Machine-learning estimates, not calculations

3C-SiC, Be_Si-Feᵢ / ML-HSE06 hybrid DFT / pairing energy for Be_Si²⁻ + Feᵢ⁺ -> (Be_Si–Feᵢ)⁻ (energy released on pairing): 2.16 eV